These calculated values have been blurred a little, so none is exact

At the approximate HSE06 level, the C-on-O substitution and the Nb-on-Hf substitution on neighbouring sites in baddeleyite-type HfO2 (remark: C_O–Nb_Hf(+7) may not be converged; the host may rearrange around C_O(+6); C_O(+6) may not be converged) shows a stabilization energy of the pair in C_O(+6) + Nb_Hf(+1) → C_O–Nb_Hf(+7) of -1.25 eV.
At the approximate HSE06 level, interstitially diffusing Pd in charge state 0 in SiC (F-43m) (3C) shows an activation energy for migration (in all three dimensions) of 1.78 eV.